Rough figures, taken from calculations and perturbed at random.

Going by approximate HSE06, the metastable (0/-1) charge transition level below the CBM for Ca on Hf's site next to S on O's site in monoclinic HfO2 (P21/c) should be 2.8 eV.
Approximate HSE06 predicts the metastable (0/-1) charge transition level below the CBM for F on O's site next to Y on Al's site in α-Al2O3 (R-3c) to be 1.5 eV.
Result for Hf on La's site next to interstitial H in hexagonal La2O3 (P-3m1), approximate HSE06 level, metastable (+1/0) charge transition level below the CBM: about 3.61 eV.
Entry for a $\mathrm{O_{i}}$-$\mathrm{S_{O}}$ pair in monoclinic HfO$_{2}$ (remark: S_O–O_i(+2) has rearranged away from the named sites): approximate HSE06 metastable (+3/+2) charge transition level below the CBM = about 5.3 eV.
The approximate HSE06 value of the metastable (+2/+1) charge transition level below the CBM for a $\mathrm{Hf_{Al}}$-$\mathrm{Ge_{Al}}$ pair in wurtzite AlN (P6$_{3}$mc, hexagonal) is about 1.13 eV.
Within approximate HSE06, the metastable (+2/+1) charge transition level below the CBM for a $\mathrm{Va_{O}}$-$\mathrm{S_{O}}$ pair in beta-Ga$_{2}$O$_{3}$ comes to about 0.54 eV.
